Estimates from a network trained on simulations for real and hypothetical materials (not first-principles results)

crystal  space group  theory  remark  result
Si (100) contacted by Sc5Si3, with segregated Be  -  ML-r2SCAN with HSE06 band edges  this method failed a lab check  E_c − E_F at the interface 0.21 eV
LiHgBr3 (lithium mercury bromide)  Pnma, orthorhombic  ML-r2SCAN+rVV10  without LO-TO splitting  highest optical phonon frequency at Γ 285 cm-1